Neural-network predictions for materials that may not exist (not calculations)

When an isolated Te impurity in Co (No. 194) is calculated with ML-r2SCAN, the impurity solution energy relative to its pure element is 1.51 eV.

When Nb3Pb deposited on c-BN(110) is calculated with ML-r2SCAN with HSE06 band edges (remark: this method failed a lab check), the n-type Schottky barrier height is 3.03 eV.

We ran ML-r2SCAN+rVV10 on amorphous Ge46Si28Se26 (remark: a learned potential made the glass) and found that its mass density (ρ) is 4.32 g cm⁻³.

We ran an ML model of the study of adsorption in HSE06 (starting from r2SCAN's structures) on PtPS3(101) surface (No. 136) and found that its DFT-HSE06 adsorption energy of atomic sulfur is 0.62 eV.

We ran ML-r2SCAN+rVV10 on LaIn2AlSe6 (C2/c) and found that its me* is 0.56 m₀.

We ran ML-r2SCAN on AgIr3Ba4 (No. 6) and found that its E_f is -0.19 eV atom⁻¹.

When Bi2Sn3Nb14 (No. 99) is calculated with ML-r2SCAN+rVV10, the modulus of rigidity (G) is 35.6 GPa.

We ran ML-r2SCAN on InAu5Ba3(011) surface (No. 74) and found that its electron work function is 2.65 eV.